Within ML-DFT-HSE06, MnLi2Br6 in R-3 is found to have a high-frequency dielectric constant of 5.1.

A F-on-O substitution in GeSe2O6 in Pa-3 was studied in ML-r2SCAN with HSE06 band edges (remark: further charges may be stable), where its charge-state transition level (+1/0) referenced to the VBM equals 2.7 eV.